Predictions of a model fitted to DFT for real and hypothetical materials (not simulated directly):

Pt (Fm-3m), dilute Cr solute by ML-r2SCAN => dissolution energy from the elemental solute -1.54 eV
HgC2SrH8Br3 (P2_1/c, #14) by ML-r²SCAN+rVV10 => hole mass 3.3 m₀